# Learned estimates of DFT results for known or invented materials

[ML-r²SCAN] Tl6HfO12 (thallium hafnium oxide) (space group R-3), (Hf_Tl + Tl_Hf) defect complex, charge: 0: site-exchange energy for two neighboring atoms = 0.12 eV
[ML-r²SCAN] kesterite Cu2BeSnS4, (Cu_Be + Be_Cu) defect complex, charge: 0: site-exchange energy for two neighboring atoms = 0.30 eV
[ML-r²SCAN] Hf3GeC2 (space group P63/mmc), Ge and Hf on each other's sites, charge: 0: site-exchange energy for two neighboring atoms = 5.80 eV
[ML-r²SCAN] MgBe2HgSe4 (magnesium beryllium mercury selenide) (space group Pbca), (Mg_Hg + Hg_Mg) defect complex, charge: 0: site-exchange energy for two neighboring atoms = -0.05 eV
[ML-r2SCAN+rVV10] AcAsSe (space group Pnma), (Ac_Se + Se_Ac) defect complex, charge: 0: site-exchange energy for two neighboring atoms = 7.48 eV
[ML-r²SCAN] Ti2MoGa3 intermetallic (space group Cmmm), (Ti_Ga + Ga_Ti) defect complex, charge: 0: site-exchange energy for two neighboring atoms = 1.11 eV
[ML-r²SCAN] NiPdIn2 intermetallic (space group P21/m), (Ni_Pd + Pd_Ni) defect complex, charge: 0: site-exchange energy for two neighboring atoms = 0.20 eV
[ML-r²SCAN] Ga6As3PN2 (space group P-4m2), (As_Ga + Ga_As) defect complex, charge: 0: site-exchange energy for two neighboring atoms = 2.61 eV
[ML-r2SCAN+U] Ni11V2O16 (space group Cm), Ni and O on each other's sites, charge: 0: site-exchange energy for two neighboring atoms = 6.40 eV
[ML-r²SCAN] B20-type manganese monogermanide, (Mn_Ge + Ge_Mn) defect complex, charge: 0: site-exchange energy for two neighboring atoms = 1.77 eV
[ML-r²SCAN] Cu2Al2O5 (copper aluminum oxide) (space group Pna21), (Cu_Al + Al_Cu) defect complex, charge: 0: site-exchange energy for two neighboring atoms = 1.05 eV
[ML-r²SCAN] Cr2Ni3W3Au2 intermetallic (space group Cmmm), (W_Ni + Ni_W) defect complex, charge: 0: site-exchange energy for two neighboring atoms = 0.89 eV
[ML-r²SCAN] Ba3Si2Al6O16 (space group P-1), (Al_Si + Si_Al) defect complex, charge: 0: site-exchange energy for two neighboring atoms = 1.10 eV
[ML-r²SCAN] MgAs2 (space group C2/m), As and Mg on each other's sites, charge: 0: site-exchange energy for two neighboring atoms = 1.74 eV
[ML-r²SCAN] Li2ZnCl4 (space group Pnma), Li and Zn on each other's sites, charge: 0: site-exchange energy for two neighboring atoms = 0.68 eV
[ML-r²SCAN] SiPd5 (space group P6/mmm), (Si_Pd + Pd_Si) defect complex, charge: 0: site-exchange energy for two neighboring atoms = 1.57 eV
[ML-r²SCAN] ScMg2 intermetallic (space group Fddd), (Mg_Sc + Sc_Mg) defect complex, charge: 0: site-exchange energy for two neighboring atoms = 0.49 eV
[ML-r²SCAN] Mg3Nb20Ga6 intermetallic (space group Fm-3m), (Mg_Nb + Nb_Mg) defect complex, charge: 0: site-exchange energy for two neighboring atoms = -0.04 eV
[ML-r²SCAN] ZnPtO3 (zinc platinum oxide) (space group R3c), (Pt_Zn + Zn_Pt) defect complex, charge: 0: site-exchange energy for two neighboring atoms = 1.06 eV
[ML-r²SCAN] TbSc2Cu7B35Pb21 (space group P63/mcm), (Cu_Pb + Pb_Cu) defect complex, charge: 0: site-exchange energy for two neighboring atoms = 1.58 eV
[ML-r2SCAN+rVV10] Bi2S2Se (space group R-3m), (Bi_S + S_Bi) defect complex, charge: 0: site-exchange energy for two neighboring atoms = 2.95 eV
[ML-r²SCAN] Y3InN4 (yttrium indium nitride) (space group I4/mmm), (Y_In + In_Y) defect complex, charge: 0: site-exchange energy for two neighboring atoms = -0.17 eV
[ML-r2SCAN+rVV10] InSbTe (space group P-3m1), (In_Sb + Sb_In) defect complex, charge: 0: site-exchange energy for two neighboring atoms = 0.98 eV
[ML-r²SCAN] CaNi2Bi2 intermetallic (space group Fd-3m), (Bi_Ni + Ni_Bi) defect complex, charge: 0: site-exchange energy for two neighboring atoms = 2.58 eV